Values estimated by a neural network for possibly hypothetical materials (not first-principles results):

| Formula | Space group | Method | Shear modulus of elasticity [GPa] |
|---|---|---|---|
| SrGa$_2$Bi$_2$I$_2$Cl$_8$ | #81 | ML-r2SCAN | 4.03 |